Approximate values: calculated results with some random noise added.

The entry for N on O's site next to Ta on Zr's site in monoclinic ZrO2 (P21/c) records the approximate HSE pair binding energy (neutral defects, positive = bound) as about 3.71 eV.
In this work, the metastable Ec − ε(1-/2-) for the H–Sc complex (Hᵢ–Sc_Hf) in HZO (Pc, #7, an ordered alloy) at the approximate HSE level is 2.3 eV.
The energy barrier for three-dimensional migration obtained with approximate r²SCAN for interstitial He diffusion in C54 titanium disilicide is about 0.36 eV.
The approximate PBE0 ε(1-/3-) − Ev for B on Be's site next to a vacancy of Be in wurtzite BeO (P63mc) is about 8.8 eV.
The approximate r²SCAN dopant energy on the Al sublattice deep inside AlN, relative to the primary interface site for Fe in place of Al or Ga at the interface of AlN on GaN(0001) (2.85×10¹⁴ per cm²) is 0.01 eV.
System: the Te–O complex (Te_As–O_As) in ZB gallium(III) arsenide (remark: the host may rearrange around O_As–Te_As(0)); functional: approximate HSE; metastable ε(1+/0) − Ev: 0.21 eV.
Note on the vacancy–C complex (V_O–C_O) in ferroelectric orthorhombic hafnium dioxide (remark: the host may rearrange around C_O–v_O(+6); C_O–v_O(+6) may not be converged): metastable ε(7+/6+) − Ev with approximate r²SCAN is about 1.43 eV.
Density functional theory with approximate r²SCAN puts the interfacial segregation energy relative to bulk GaSb for phosphorus substituted for antimony at the interface of InAs grown on GaSb(001) (0.66×10¹⁴ per cm²) at -0.11 eV.
This section concerns YRh₂ (100) [Fd3̄m] deposited on Cu₂ZnGeS₄ (001) [I4̄2m] (remark: this method failed a lab check: work of separation), whose ideal work of separation in approximate r2SCAN+rVV10 is 1.99 J m⁻².
The conduction-band offset (BN minus MoS₂) obtained with approximate r2SCAN+rVV10 with HSE06 band edges for BN on MoS2 is about 2.90 eV.
The approximate r²SCAN ε(0/1-) − Ev for the vacancy–F complex (V_O–F_O) in rutile germanium oxide (remark: at or just beyond a band edge in HSE06) is 2.6 eV.
